Ra4Mg3ZnF16 in Cmm2
functional: ML-r²SCAN
hole density of states mass: 15.1 m_e